single-layer molybdenum diselenide contacted by vanadium diselenide
functional: ML-r2SCAN+rVV10
energy per unit area to separate the interface into unrelaxed slabs: 0.32 J/m^2

amorphous Si32Li28Sc22B18 oxide
functional: ML-r2SCAN+rVV10
remark: a learned potential made the glass
E: 75 GPa

Rb5Si2Sb3 [P-1]
functional: ML-r2SCAN+rVV10
estimated bandgap: 1.04 eV

AuSn4 [Ccce], (011) facet
functional: ML-r2SCAN
electron work function: 4.22 eV

Cs8(NO2)(N3)7 [Cm]
functional: ML-r2SCAN
B0: 15.3 GPa

indium(101)/yttrium orthoaluminate (010)
functional: ML-r2SCAN+rVV10 with HSE06 band edges
Schottky barrier height for electrons: 3.52 eV

CaSb2O6 [Pbcn]
functional: ML-HSE06
shear elastic modulus: 59 GPa

LaPd3/aluminum antimonide (110) Schottky contact
functional: ML-r2SCAN
interface energy E_int: -0.18 J/m^2

SrB2Br8 [C2/m]
functional: ML-r2SCAN+rVV10
conduction-band effective mass: 1.22 mₑ

ZnGeAs2 [I-42d], (110) facet
functional: ML-r2SCAN+rVV10
VBM depth below vacuum: 5.19 eV

NbAu2/4H-SiC(000-1) Schottky contact
functional: ML-r2SCAN with HSE06 band edges
remark: this method failed a lab check
Schottky barrier height for electrons: 1.54 eV

osmium(0001)/osmium diboride (110)
functional: ML-r2SCAN+rVV10
remark: this method failed a lab check
interfacial work of separation: 4.71 J/m^2

LaYAs2 [P4/mmm], paired La-on-As and As-on-La antisites, charge: 0
functional: ML-r2SCAN+rVV10
ΔE for site exchange of a nearby atom pair: 6.94 eV

Cu2GeSe4 [I-42m]
functional: ML-HSE06
estimated bandgap: 0.00 eV

Mg3Si5As6 [R3], As vacancy, in the growth that favours it most
functional: ML-r2SCAN+rVV10 with HSE06 band edges
remark: further charges may be stable
formation energy ΔEf with the Fermi level at the center of the bandgap: 2.44 eV

La6SnGe2 [Immm]
functional: ML-r2SCAN
plasma frequency: 1.42 eV

AlSr gate electrode on amorphous alumina
functional: ML-r2SCAN
remark: a learned potential made the glass; this method failed a lab check
WF_eff: 3.27 eV

Sc8MnAl2 [Immm]
functional: ML-r2SCAN
estimated bandgap: 0.00 eV

Ba3In2Ga2 [Immm]
functional: ML-r2SCAN
B0: 28.0 GPa

barium titanate/lanthanum scandate heterostructure on CaTiO3(001)
functional: an ML model of a dielectric-dependent hybrid+SOC
remark: this method failed a lab check
conduction-band edge of LaScO3 above that of BaTiO3: 2.81 eV

amorphous arsenic-antimony-tellurium (3 at.% As, 19 at.% Sb and 78 at.% Te)
functional: ML-r2SCAN+rVV10
remark: a learned potential made the glass
volumetric mass density: 5.84 g/cc

amorphous germanium-arsenic-tellurium (33 at.% Ge, 41 at.% As and 26 at.% Te)
functional: ML-r2SCAN+rVV10
remark: a learned potential made the glass
E: 32.8 GPa

Hf2Cu/4H-SiC(0001) Schottky contact
functional: ML-r2SCAN
interface energy E_int: 1.00 J/m^2

BaHf0.5Ti0.5O3/PbTi0.25Ge0.75O3 heterostructure on YScO3(001)
functional: an ML model of a dielectric-dependent hybrid+SOC
remark: this method failed a lab check
conduction-band edge of PbTi0.25Ge0.75O3 above that of BaHf0.5Ti0.5O3: -0.69 eV